* Hf₃ScP₂ [Immm]: ML-HSE06 estimated electronic band gap 0.00 eV